ML-r2SCAN+rVV10 shifted to the HSE06 gap predicts that RbTl4Cl5 (space group #71) has a constringence of 17.1.

ML-r2SCAN+rVV10 shifted to the HSE06 gap predicts that C24Cl22O4 (space group #2) has a constringence of 13.4.